La3YO6 [R-3], N on O's site by ML-r²SCAN with HSE06 band edges (remark: further charges may be stable) → transition level above valence band (0/-1) 2.27 eV
orthorhombic Al2Mo3O12 [#60], molybdenum-site niobium (Nb_Mo) by ML-DD-RSH-CAM (remark: further charges may be stable) → transition level above valence band (0/-1) 3.09 eV
Mg2ZnSeS2 [Cmc21], Li on Zn's site by ML-r²SCAN with HSE06 band edges (remark: further charges may be stable) → transition level above valence band (0/-1) 1.04 eV
orthorhombic FeSe4W [#35], selenium vacancy (V_Se) by ML-DD-RSH-CAM (remark: further charges may be stable) → transition level above valence band (0/-1) 0.99 eV
ZnGeAs2 [I-42d], C on As's site by ML-HSE06 (remark: further charges may be stable) → transition level above valence band (0/-1) 0.02 eV
AlN [P63mc], interstitial N by ML-r²SCAN (remark: further charges may be stable) → transition level above valence band (0/-1) 2.84 eV
rhombohedral AlCr3Mg2S8 [#166], sulfur vacancy (V_S) by ML-DD-RSH-CAM (remark: further charges may be stable) → transition level above valence band (0/-1) 3.11 eV
PtOF2 [Pca21], Tm on Pt's site by ML-r²SCAN+rVV10 with HSE06 band edges (remark: further charges may be stable; 4f levels left out) → transition level above valence band (0/-1) 0.77 eV
cubic ordered Ba0.25Ca0.75F2 [#221], fluorine vacancy (V_F) by ML-DD-RSH-CAM (remark: further charges may be stable) → transition level above valence band (0/-1) 9.34 eV
chalcopyrite CdP2Si, silicon antisite on the phosphorus site (Si_P) by ML-r²SCAN with HSE06 band edges (remark: further charges may be stable) → transition level above valence band (0/-1) 0.82 eV
CsBO2 [P41212], Be on B's site by ML-PBE0 (remark: further charges may be stable) → transition level above valence band (0/-1) 2.12 eV
tetragonal Ga2SSe2 [#109], selenium antisite on the gallium site (Se_Ga) by ML-HSE06 (remark: further charges may be stable) → transition level above valence band (0/-1) 1.11 eV
tetragonal AgGaMg2Te4 [#121], magnesium-site lithium (Li_Mg) by ML-r²SCAN+rVV10 with HSE06 band edges (remark: further charges may be stable) → transition level above valence band (0/-1) 0.22 eV
monoclinic O7Sc2Si2 [#14], scandium-site magnesium (Mg_Sc) by ML-DD-RSH-CAM (remark: further charges may be stable) → transition level above valence band (0/-1) 2.25 eV
double perovskite O6SbSr2Y, antimony-site phosphorus (P_Sb) by ML-HSE06 (remark: further charges may be stable) → transition level above valence band (0/-1) 4.40 eV
tetragonal ordered CdGe0.5Si0.5As2 [#82], arsenic-site carbon (C_As) by ML-r²SCAN+rVV10 with HSE06 band edges (remark: further charges may be stable) → transition level above valence band (0/-1) 0.01 eV
monoclinic N3Sr2Ta [#15], tantalum-site titanium (Ti_Ta) by ML-r²SCAN with HSE06 band edges (remark: further charges may be stable) → transition level above valence band (0/-1) 0.77 eV
monoclinic ordered Si0.4Ge0.6Se1.2S0.8 [#15], germanium-site palladium (Pd_Ge) by ML-r²SCAN+rVV10 with HSE06 band edges (remark: further charges may be stable) → transition level above valence band (0/-1) 1.39 eV
monoclinic ordered MgSnAs1.5P0.5 [#5], phosphorus vacancy (V_P) by ML-r²SCAN with HSE06 band edges (remark: further charges may be stable) → transition level above valence band (0/-1) 0.87 eV
cubic Al2BeSe4 [#227], beryllium vacancy (V_Be) by ML-r²SCAN with HSE06 band edges (remark: further charges may be stable) → transition level above valence band (0/-1) 0.53 eV
tetragonal ordered MgSn0.5Ge0.5P2 [#82], tin-site aluminum (Al_Sn) by ML-DD-RSH-CAM (remark: further charges may be stable) → transition level above valence band (0/-1) 0.17 eV
monoclinic Ag2Se4SiZn [#7], zinc antisite on the silicon site (Zn_Si) by ML-HSE06 (remark: further charges may be stable) → transition level above valence band (0/-1) 0.45 eV
cubic GaP [#216], gallium-site manganese (Mn_Ga) by ML-r²SCAN with HSE06 band edges (remark: further charges may be stable) → transition level above valence band (0/-1) 0.49 eV
CdGaSbSe [R3m], N on Se's site by ML-HSE06 (remark: further charges may be stable) → transition level above valence band (0/-1) 0.01 eV